Surrogate-model predictions

## zinc blende ZnS, O-Mg pair (Oᵢ–Mg_{Zn})
ML-HSE06 results
remark: shallow levels aren't counted
E(0/+) - E_VBM: 0.15 eV

## HfO₂ (P2₁/c), diffusion of Hf-site In via Hf vacancies, monoclinic, charge state -5
estimated HSE06 results
migration barrier: 2.36 eV

## ZrO₂ (P2₁/c), interstitial Sn diffusion, monoclinic, charge state +2
surrogate r²SCAN results
migration barrier: 2.47 eV

## zinc blende SiGe, H-Ge pair (Hᵢ–Geᵢ), atomically ordered alloy
surrogate HSE06 results
remark: shallow levels aren't counted
E(0/+) - E_VBM: 0.78 eV